# Neural-network predictions for materials that may not exist (not first-principles results)

formula & symmetry & case & theory & result \\
\hline
As2 Cl1 S2 & P1, No. 1 & calculated at 300 K & ML-r2SCAN+rVV10 & isotopically pure lattice thermal conductivity 0.69 W/(m K) \\
AgMgUS4 & Imma & - & ML-r2SCAN+rVV10 & mean lattice thermal conductivity with one isotope of each element at 300 K by the Boltzmann equation in r2SCAN 2.09 W/(m K) \\
Ba2 Cl1 Sb1 & R3̄m, No. 166 & temperature: 300 & ML-r2SCAN+rVV10 & mean lattice thermal conductivity with one isotope of each element at 300 K by the Boltzmann equation in r2SCAN 1.51 W/(m K) \\
Ba2 Bi1 In1 Se10 Sr2 Y2 & Cmc2₁, No. 36 & - & ML-r2SCAN & mean lattice thermal conductivity with one isotope of each element at 300 K by the Boltzmann equation in r2SCAN 1.07 W/(m K) \\
Br2 Ca2 Te1 & P3̄m1, No. 164 & - & ML-r2SCAN+rVV10 & mean lattice thermal conductivity with one isotope of each element at 300 K by the Boltzmann equation in r2SCAN 2.75 W/(m K) \\
Ru1 S6 Ta2 & Cm, No. 8 & temperature: 300 & ML-r2SCAN+rVV10 & mean lattice thermal conductivity with one isotope of each element at 300 K by the Boltzmann equation in r2SCAN 34 W/(m K) \\
Al1 N34 P1 Sr27 W8 & P3₂21, No. 154 & - & ML-r2SCAN & mean lattice thermal conductivity with one isotope of each element at 300 K by the Boltzmann equation in r2SCAN 1.52 W/(m K) \\
O8 Ta2 Zn1 Zr1 & P2, No. 3 & - & ML-r2SCAN & mean lattice thermal conductivity with one isotope of each element at 300 K by the Boltzmann equation in r2SCAN 3.9 W/(m K) \\
B2 Ba1 C2 & P6₃, No. 173 & temperature: 300 & ML-r2SCAN & mean lattice thermal conductivity with one isotope of each element at 300 K by the Boltzmann equation in r2SCAN 31.9 W/(m K) \\
Au1 In1 S4 Sn1 & I4̄, No. 82 & temperature: 300 & ML-r2SCAN & mean lattice thermal conductivity with one isotope of each element at 300 K by the Boltzmann equation in r2SCAN 0.67 W/(m K) \\
Ag2 Ca1 P2 Sr1 & P3̄m1, No. 164 & temperature: 300 & ML-r2SCAN & mean lattice thermal conductivity with one isotope of each element at 300 K by the Boltzmann equation in r2SCAN 2.57 W/(m K) \\
Bi1 Hf2 O7 Pr1 & Ima2, No. 46 & calculated at 300 K & ML-r2SCAN & isotopically pure lattice thermal conductivity 1.25 W/(m K) \\